Estimated by a model fitted to DFT

formula; theory; remark; work of separation [J m-2]
cubic BeS (100)/orthorhombic Ag2BaSnS4 (001) stack; ML-estimated r2SCAN+rVV10; -; 1.1
Pt(111) on MoB2(10−14) (rhombohedral MoB2 structure); ML-estimated r2SCAN+rVV10; this method has passed no lab check, and failed one on pairs that react; 4
C15 MgCu2 (111)/rhombohedral B (10-11) stack; ML-estimated r2SCAN+rVV10; this method failed a lab check: work of separation; 3.9
Pm-3n Nb3Te(110) on Pm-3m LuMg(110); ML-estimated r2SCAN+rVV10; -; 3.3
P6/mmm YGa2(11-20) on Fm-3m NaBr(110); ML-estimated r2SCAN+rVV10; this method failed a lab check: work of separation; 0.5
B2 YAg (111)/L21 Co2FeAl (111) stack; ML-estimated r2SCAN+rVV10; -; 3.4
fcc Ni (110)/orthorhombic YCuS2 (100) stack; ML-estimated r2SCAN+rVV10; this method failed a lab check: work of separation; 1.7
trigonal IrGe4 (10-11)/orthorhombic CaTi2O4 (001) stack; ML-estimated r2SCAN+rVV10; -; 1.6
antiperovskite K3AuO (100)/tetragonal BaO2 (110) stack; ML-estimated r2SCAN+rVV10; -; 0.3
hexagonal Co (0001)/tetragonal K2UO4 (001) stack; ML-estimated r2SCAN+rVV10; this method failed a lab check: work of separation; 0.4
cubic CoAl (110)/tetragonal PtS (001) stack; ML-estimated r2SCAN+rVV10; this method failed a lab check: work of separation; 2.1
tetragonal CoSn2 (110)/cubic ScSe (100) stack; ML-estimated r2SCAN+rVV10; -; 1.2